Note: every value here is a machine-learned estimate of the named method's result; none was calculated or measured. Some random noise has been added.

Applied to an extra Cr atom between lattice sites located at the SiGe(110)/TiRh3 boundary (remark: an idealized interface), estimated DFT-r2SCAN gives the segregation energy per dopant atom as -1.5 eV.
The interfacial segregation energy for substitutional B on the Ge site sitting between the ZrGe2 film and the Ge(001) surface (remark: an idealized interface), according to estimated DFT-r2SCAN, is -0.4 eV.
In the case of N on As's site next to Pt on Ga's site in zinc-blende GaAs (F-43m), the association energy (energy released on pairing) for neutral pair from neutral constituents from estimated DFT-HSE06 is 0.28 eV.
For the La0.9Ga0.1O1.5/SiGe(001) interface with Be on the Si sublattice (remark: an idealized interface; a learned potential made the glass), estimated DFT-r2SCAN gives the segregation energy (energy change on moving the dopant from inside the semiconductor to its most stable interface site) as -0.7 eV.
Estimated DFT-HSE06 predicts the association energy (neutral pair from neutral constituents, isolated defects minus complex) for a defect pair of Bi substituting for Ge and Au in an interstitial position (Bi$_{\mathrm{Ge}}$–Au$_{\mathrm{i}}$) in zinc-blende SiGe (atomically ordered alloy) to be about 0.34 eV.
Question: For Mg on the Mo sublattice paired with a single Fe adatom at nearest-neighbour distance in 1L MoS2 (remark: all defects neutral), what is the defect-pair binding energy in estimated DFT-HSE06? Answer: 3.0 eV.
Result for the Bi-Br pair (BiO–BrO) in zirconium(IV) silicate (I4$_{1}$/amd), estimated DFT-HSE06 level, pair binding energy (neutral pair from neutral constituents, energy cost of separating the pair): about 4.02 eV.
As for a substitutional Si atom at the interface of Ho0.7Si0.3O1.41N0.16 on Ge(001) (remark: an idealized interface; a learned potential made the glass), the segregation energy (dopant energy at the best interface site minus that inside the semiconductor) with estimated DFT-r2SCAN comes out at -1.5 eV.
The estimated DFT-r2SCAN value of the interface segregation energy for an extra S atom between lattice sites placed at the CoSi-on-Si(110) interface (remark: an idealized interface) is -2.3 eV.
Here the E_bind (positive = bound) for neutral pair from neutral constituents for a pair made of boron at a substitutional site and interstitial hafnium in elemental silicon is given by estimated DFT-HSE06 as 1.46 eV.
Checked the estimated DFT-HSE06 binding energy E_b (isolated defects minus complex) for neutral pair from neutral constituents for the Ba_Ge–Mg_Si pair in zinc-blende SiGe (an ordered alloy) and got about 1.97 eV.
The estimated DFT-r2SCAN result for the segregation energy of an extra Ti atom between lattice sites at the junction of PtSn2 (relaxed from COD 1539835) and Si(001) (remark: an idealized interface) is -1.6 eV.
Here the association energy (positive if bound) for neutral defects for a defect pair of boron at the germanium position and aluminum at the germanium position in zincblende Si0.5Ge0.5 (F-43m, cubic, chemically ordered alloy) is given by estimated DFT-HSE06 as about 0.0 eV.
For the segregation energy for the Ni_i defect at the plane of contact between Er5Si3 and Si(001) (remark: an idealized interface), the estimated DFT-r2SCAN value is about -1.3 eV.
If estimated DFT-HSE06 is used for the S interstitial trapped by the vacancy-centred SbV cluster in Si (remark: all defects neutral), the resulting stepwise interstitial binding energy is 4.4 eV.
